At the ML-r²SCAN level, an isolated Ti impurity in α-W shows an enthalpy of solution from the pure element of -0.75 eV.